Machine-learning estimates, not calculations

Task: estimate the surrogate r2SCAN result for interstitial vanadium diffusion in bulk 2H-WS2 [P6_3/mmc] (charge state +1).
Answer: migration barrier 1.27 eV

Q: What does surrogate HSE06 give for Se_int in the 0 charge state in ZrO2 [P42/nmc] (tetragonal)?
A: The migration energy is 1.07 eV.